Surrogate-model predictions (not calculations).

When As$_2$Ba$_9$Nb$_4$O$_{36}$Ti$_6$ (#167) is calculated with ML-r2SCAN and HSE06, the total IR intensity is 48618 km/mol.
We ran ML-r2SCAN on Br$_2$CaCs$_2$O$_6$V$_2$ (#2) and found that its total IR intensity is 7463 km/mol.
When Bi$_2$Mg$_2$SSr$_2$ (#8) is calculated with ML-r2SCAN+rVV10 and r2SCAN, the total IR intensity is 2118 km/mol.
When Ba$_3$GeN$_5$NaPb (#52) is calculated with ML-r2SCAN, the total IR intensity is 9726 km/mol.
When Mg$_2$Mn$_3$O$_8$ (#186) is calculated with ML-r2SCAN+U, the total IR intensity is 11716 km/mol.
We ran ML-r2SCAN+U and PBEsol+U on CaMn2NiBF12 (R-3) and found that its total IR intensity is 6244 km/mol.
We ran ML-r2SCAN and HSE06 on O$_4$OsTm (#14) and found that its total IR intensity is 8697 km/mol.
We ran ML-r2SCAN+rVV10 and r2SCAN on K$_2$La$_5$Sr$_5$Te$_{15}$Tl$_3$ (#14) and found that its total IR intensity is 3650 km/mol.
When AlCuSe$_4$Zn$_2$ (#121) is calculated with ML-r2SCAN, the total IR intensity is 1636 km/mol.
When Ba$_3$C$_2$Cr$_4$O$_{18}$Sr$_6$ (#20) is calculated with ML-r2SCAN, the total IR intensity is 25904 km/mol.
We ran ML-r2SCAN on Ag$_6$O$_6$U (#166) and found that its total IR intensity is 7251 km/mol.
We ran ML-r2SCAN+rVV10 and r2SCAN on Br$_9$Ca$_2$Cl$_2$Cs$_2$Li (#10) and found that its total IR intensity is 2119 km/mol.
We ran ML-r2SCAN on FeO$_6$WY (#102) and found that its total IR intensity is 13984 km/mol.
We ran ML-r2SCAN on Bi2GeO5 (C2/c) and found that its total IR intensity is 7812 km/mol.
When Cd3Se2I2 (P21/c) is calculated with ML-r2SCAN, the total IR intensity is 863 km/mol.
We ran ML-r2SCAN+U+rVV10 and HSE06 on As$_2$Br$_4$Cr$_3$O$_4$ (#64) and found that its total IR intensity is 5600 km/mol.
When lead(II) selenite (#76) is calculated with ML-r2SCAN, the total IR intensity is 3481 km/mol.
When As$_3$FMg$_5$ (#140) is calculated with ML-r2SCAN, the total IR intensity is 4419 km/mol.
When Ag$_2$AlBO$_4$ (#7) is calculated with ML-r2SCAN+rVV10 and r2SCAN, the total IR intensity is 5793 km/mol.
When Ag$_6$Cd$_3$Se$_{12}$Si$_2$Th (#5) is calculated with ML-r2SCAN, the total IR intensity is 4213 km/mol.
When Ba3YBiS6 (R-3c) is calculated with ML-r2SCAN+rVV10 and r2SCAN, the total IR intensity is 5717 km/mol.
We ran ML-r2SCAN+rVV10 and r2SCAN on Ba$_2$BrCsS$_4$Sn (#140) and found that its total IR intensity is 2148 km/mol.
We ran ML-r2SCAN on ScSiO3 (P-31m) and found that its total IR intensity is 5094 km/mol.
When Bi$_3$SbSe$_6$ (#11) is calculated with ML-r2SCAN+rVV10 and r2SCAN, the total IR intensity is 4843 km/mol.
We ran ML-r2SCAN+rVV10 and r2SCAN on In$_4$MgP$_4$S (#160) and found that its total IR intensity is 3995 km/mol.
We ran ML-r2SCAN+rVV10 and r2SCAN on Y8HCS6Cl15 (P-1) and found that its total IR intensity is 7288 km/mol.
When Ga$_2$N$_3$Si (#26) is calculated with ML-r2SCAN, the total IR intensity is 6232 km/mol.
We ran ML-r2SCAN on ILi$_3$S (#146) and found that its total IR intensity is 1603 km/mol.
We ran ML-r2SCAN on cubic double perovskite Ba$_2$BiO$_6$Sb and found that its total IR intensity is 10656 km/mol.
When LuNb$_3$O$_9$ (#15) is calculated with ML-r2SCAN, the total IR intensity is 19710 km/mol.
When Ce$_4$S$_{10}$U (#87) is calculated with ML-r2SCAN+rVV10 and r2SCAN, the total IR intensity is 10986 km/mol.
When MnSbTe2Br (Pnma) is calculated with ML-r2SCAN+rVV10 and PBEsol+U, the total IR intensity is 1327 km/mol.